Values estimated by a neural network for materials that may not exist (not simulated directly)

BiScO3/AgTaO3 on LaInO3(001)
functional: an ML model of a dielectric-dependent hybrid with spin–orbit coupling
remark: this method failed a lab check
conduction band discontinuity ΔE$_{c}$ (positive if higher in AgTaO$_{3}$): -0.25 eV

β-AlGaO3/β-Al0.5In0.25Ga1.25O3 on β-Al0.5Ga1.5O3(−201)
functional: an ML model of a dielectric-dependent hybrid with spin–orbit coupling
remark: this method failed a lab check
conduction band discontinuity ΔE$_{c}$ (positive if higher in β-Al$_{0.5}$In$_{0.25}$Ga$_{1.25}$O$_{3}$): -0.61 eV

NaSbO3/PbSnO3 on LaAlO3(001)
functional: an ML model of a dielectric-dependent hybrid with spin–orbit coupling
remark: this method failed a lab check
conduction band discontinuity ΔE$_{c}$ (positive if higher in PbSnO$_{3}$): 0.87 eV

YScO$_{3}$/BaZrO$_{3}$ heterojunction on a (001) AgNbO$_{3}$ substrate
functional: an ML model of a dielectric-dependent hybrid with spin–orbit coupling
remark: this method failed a lab check
conduction band discontinuity ΔE$_{c}$ (positive if higher in BaZrO$_{3}$): -1.91 eV

SrTiO$_{3}$/CaSnO$_{3}$ heterojunction on a (001) KTaO$_{3}$ substrate
functional: an ML model of a dielectric-dependent hybrid with spin–orbit coupling
remark: this method failed a lab check
conduction band discontinuity ΔE$_{c}$ (positive if higher in CaSnO$_{3}$): 0.39 eV

Ba$_{0.5}$Pb$_{0.5}$TiO$_{3}$/PbTiO$_{3}$ heterojunction on a (001) KNbO$_{3}$ substrate
functional: an ML model of a dielectric-dependent hybrid with spin–orbit coupling
remark: this method failed a lab check
conduction band discontinuity ΔE$_{c}$ (positive if higher in PbTiO$_{3}$): 0.08 eV

β-In0.25Ga1.75O3/β-AlIn0.5Ga0.5O3 on β-In0.5Ga1.5O3(010)
functional: an ML model of a dielectric-dependent hybrid with spin–orbit coupling
remark: this method failed a lab check
conduction band discontinuity ΔE$_{c}$ (positive if higher in β-AlIn$_{0.5}$Ga$_{0.5}$O$_{3}$): 0.34 eV

BaTi$_{0.5}$Ge$_{0.5}$O$_{3}$/CaTiO$_{3}$ heterojunction on a (001) LaInO$_{3}$ substrate
functional: an ML model of a dielectric-dependent hybrid with spin–orbit coupling
remark: this method failed a lab check
conduction band discontinuity ΔE$_{c}$ (positive if higher in CaTiO$_{3}$): -0.36 eV

β-(In$_{0.125}$Ga$_{0.875}$)$_{2}$O$_{3}$/β-Al$_{1.25}$In$_{0.25}$Ga$_{0.5}$O$_{3}$ heterojunction on a (010) β-AlGaO$_{3}$ substrate
functional: an ML model of a dielectric-dependent hybrid with spin–orbit coupling
remark: this method failed a lab check
conduction band discontinuity ΔE$_{c}$ (positive if higher in β-Al$_{1.25}$In$_{0.25}$Ga$_{0.5}$O$_{3}$): 1.04 eV

Sr$_{0.5}$Ca$_{0.5}$SnO$_{3}$/SrTi$_{0.75}$Ge$_{0.25}$O$_{3}$ heterojunction on a (001) La$_{0.5}$Y$_{0.5}$Ga$_{0.25}$Sc$_{0.75}$O$_{3}$ substrate
functional: an ML model of a dielectric-dependent hybrid with spin–orbit coupling
remark: this method failed a lab check
conduction band discontinuity ΔE$_{c}$ (positive if higher in SrTi$_{0.75}$Ge$_{0.25}$O$_{3}$): -0.25 eV

PbZr0.75Ti0.25O3/PbZrO3 on KTa0.75Nb0.25O3(001)
functional: an ML model of a dielectric-dependent hybrid with spin–orbit coupling
remark: this method failed a lab check
conduction band discontinuity ΔE$_{c}$ (positive if higher in PbZrO$_{3}$): -0.02 eV

SrSnO$_{3}$/CaZrO$_{3}$ heterojunction on a (001) BiGa$_{0.75}$In$_{0.25}$O$_{3}$ substrate
functional: an ML model of a dielectric-dependent hybrid with spin–orbit coupling
remark: this method failed a lab check
conduction band discontinuity ΔE$_{c}$ (positive if higher in CaZrO$_{3}$): 1.88 eV

KNbO3/BiYO3 on KNbO3(001)
functional: an ML model of a dielectric-dependent hybrid with spin–orbit coupling
remark: this method failed a lab check
conduction band discontinuity ΔE$_{c}$ (positive if higher in BiYO$_{3}$): 1.73 eV

KTa$_{0.5}$Nb$_{0.5}$O$_{3}$/NaNbO$_{3}$ heterojunction on a (001) PbTiO$_{3}$ substrate
functional: an ML model of a dielectric-dependent hybrid with spin–orbit coupling
remark: this method failed a lab check
conduction band discontinuity ΔE$_{c}$ (positive if higher in NaNbO$_{3}$): 0.03 eV

BaZrO$_{3}$/Ba$_{0.5}$Ca$_{0.5}$ZrO$_{3}$ heterojunction on a (001) LaScO$_{3}$ substrate
functional: an ML model of a dielectric-dependent hybrid with spin–orbit coupling
remark: this method failed a lab check
conduction band discontinuity ΔE$_{c}$ (positive if higher in Ba$_{0.5}$Ca$_{0.5}$ZrO$_{3}$): 0.23 eV

BaSn$_{0.5}$Ti$_{0.5}$O$_{3}$/PbZr$_{0.75}$Sn$_{0.25}$O$_{3}$ heterojunction on a (001) PbHfO$_{3}$ substrate
functional: an ML model of a dielectric-dependent hybrid with spin–orbit coupling
remark: this method failed a lab check
conduction band discontinuity ΔE$_{c}$ (positive if higher in PbZr$_{0.75}$Sn$_{0.25}$O$_{3}$): -0.24 eV

β-Al0.5In0.25Ga1.25O3/β-Al1.5In0.5O3 on β-Al0.75Ga1.25O3(−201)
functional: an ML model of a dielectric-dependent hybrid with spin–orbit coupling
remark: this method failed a lab check
conduction band discontinuity ΔE$_{c}$ (positive if higher in β-Al$_{1.5}$In$_{0.5}$O$_{3}$): 0.71 eV

β-Ga$_{2}$O$_{3}$/β-AlGaO$_{3}$ heterojunction on a (010) β-AlIn$_{0.5}$Ga$_{0.5}$O$_{3}$ substrate
functional: an ML model of a dielectric-dependent hybrid with spin–orbit coupling
remark: this method failed a lab check
conduction band discontinuity ΔE$_{c}$ (positive if higher in β-AlGaO$_{3}$): 1.04 eV

β-Al$_{1.25}$In$_{0.5}$Ga$_{0.25}$O$_{3}$/β-(In$_{0.125}$Ga$_{0.875}$)$_{2}$O$_{3}$ heterojunction on a ($\bar{2}$01) β-Al$_{1.25}$In$_{0.5}$Ga$_{0.25}$O$_{3}$ substrate
functional: an ML model of a dielectric-dependent hybrid with spin–orbit coupling
remark: this method failed a lab check
conduction band discontinuity ΔE$_{c}$ (positive if higher in β-In$_{0.25}$Ga$_{1.75}$O$_{3}$): -0.67 eV

LaScO$_{3}$/SrSnO$_{3}$ heterojunction on a (001) KTa$_{0.25}$Nb$_{0.75}$O$_{3}$ substrate
functional: an ML model of a dielectric-dependent hybrid with spin–orbit coupling
remark: this method failed a lab check
conduction band discontinuity ΔE$_{c}$ (positive if higher in SrSnO$_{3}$): -2.46 eV

SrSn$_{0.25}$Ti$_{0.75}$O$_{3}$/Ba$_{0.5}$Ca$_{0.5}$Hf$_{0.75}$Ti$_{0.25}$O$_{3}$ heterojunction on a (001) SrTiO$_{3}$ substrate
functional: an ML model of a dielectric-dependent hybrid with spin–orbit coupling
remark: this method failed a lab check
conduction band discontinuity ΔE$_{c}$ (positive if higher in Ba$_{0.5}$Ca$_{0.5}$Hf$_{0.75}$Ti$_{0.25}$O$_{3}$): 0.67 eV

β-Al0.25In0.25Ga1.5O3/β-Al0.5Ga1.5O3 on β-Al0.25In0.5Ga1.25O3(010)
functional: an ML model of a dielectric-dependent hybrid with spin–orbit coupling
remark: this method failed a lab check
conduction band discontinuity ΔE$_{c}$ (positive if higher in β-Al$_{0.5}$Ga$_{1.5}$O$_{3}$): 0.39 eV

La$_{0.5}$Bi$_{0.5}$Al$_{0.75}$Sc$_{0.25}$O$_{3}$/SrZrO$_{3}$ heterojunction on a (001) NaTa$_{0.75}$Nb$_{0.25}$O$_{3}$ substrate
functional: an ML model of a dielectric-dependent hybrid with spin–orbit coupling
remark: this method failed a lab check
conduction band discontinuity ΔE$_{c}$ (positive if higher in SrZrO$_{3}$): 1.00 eV

β-Al$_{0.5}$In$_{0.25}$Ga$_{1.25}$O$_{3}$/β-Al$_{1.5}$In$_{0.25}$Ga$_{0.25}$O$_{3}$ heterojunction on a (010) β-Al$_{1.25}$Ga$_{0.75}$O$_{3}$ substrate
functional: an ML model of a dielectric-dependent hybrid with spin–orbit coupling
remark: this method failed a lab check
conduction band discontinuity ΔE$_{c}$ (positive if higher in β-Al$_{1.5}$In$_{0.25}$Ga$_{0.25}$O$_{3}$): 0.80 eV

β-AlIn$_{0.5}$Ga$_{0.5}$O$_{3}$/β-AlGaO$_{3}$ heterojunction on a ($\bar{2}$01) β-In$_{2}$O$_{3}$ substrate
functional: an ML model of a dielectric-dependent hybrid with spin–orbit coupling
remark: this method failed a lab check
conduction band discontinuity ΔE$_{c}$ (positive if higher in β-AlGaO$_{3}$): 0.25 eV

β-Al$_{1.25}$In$_{0.25}$Ga$_{0.5}$O$_{3}$/β-(In$_{0.125}$Ga$_{0.875}$)$_{2}$O$_{3}$ heterojunction on a (001) β-Al$_{0.75}$In$_{0.25}$GaO$_{3}$ substrate
functional: an ML model of a dielectric-dependent hybrid with spin–orbit coupling
remark: this method failed a lab check
conduction band discontinuity ΔE$_{c}$ (positive if higher in β-In$_{0.25}$Ga$_{1.75}$O$_{3}$): -0.81 eV

KTa0.5Sb0.5O3/SrSn0.5Ti0.5O3 on CaZr0.75Ti0.25O3(001)
functional: an ML model of a dielectric-dependent hybrid with spin–orbit coupling
remark: this method failed a lab check
conduction band discontinuity ΔE$_{c}$ (positive if higher in SrSn$_{0.5}$Ti$_{0.5}$O$_{3}$): 0.42 eV

Ba$_{0.5}$Sr$_{0.5}$Sn$_{0.25}$Ge$_{0.75}$O$_{3}$/SrSnO$_{3}$ heterojunction on a (001) GdScO$_{3}$ substrate
functional: an ML model of a dielectric-dependent hybrid with spin–orbit coupling
remark: this method failed a lab check
conduction band discontinuity ΔE$_{c}$ (positive if higher in SrSnO$_{3}$): 1.76 eV

KNbO3/SrZrO3 on SrSnO3(001)
functional: an ML model of a dielectric-dependent hybrid with spin–orbit coupling
remark: this method failed a lab check
conduction band discontinuity ΔE$_{c}$ (positive if higher in SrZrO$_{3}$): 2.52 eV

PbSnO$_{3}$/KTa$_{0.5}$Nb$_{0.5}$O$_{3}$ heterojunction on a (001) Y$_{0.5}$Bi$_{0.5}$ScO$_{3}$ substrate
functional: an ML model of a dielectric-dependent hybrid with spin–orbit coupling
remark: this method failed a lab check
conduction band discontinuity ΔE$_{c}$ (positive if higher in KTa$_{0.5}$Nb$_{0.5}$O$_{3}$): -0.37 eV

Sr$_{0.5}$Pb$_{0.5}$ZrO$_{3}$/Ba$_{0.5}$Sr$_{0.5}$ZrO$_{3}$ heterojunction on a (001) Ba$_{0.5}$Ca$_{0.5}$Hf$_{0.75}$Ge$_{0.25}$O$_{3}$ substrate
functional: an ML model of a dielectric-dependent hybrid with spin–orbit coupling
remark: this method failed a lab check
conduction band discontinuity ΔE$_{c}$ (positive if higher in Ba$_{0.5}$Sr$_{0.5}$ZrO$_{3}$): 0.07 eV

β-(Al$_{0.75}$In$_{0.25}$)$_{2}$O$_{3}$/β-(Al$_{0.625}$Ga$_{0.375}$)$_{2}$O$_{3}$ heterojunction on a ($\bar{2}$01) β-Al$_{0.5}$Ga$_{1.5}$O$_{3}$ substrate
functional: an ML model of a dielectric-dependent hybrid with spin–orbit coupling
remark: this method failed a lab check
conduction band discontinuity ΔE$_{c}$ (positive if higher in β-Al$_{1.25}$Ga$_{0.75}$O$_{3}$): 0.10 eV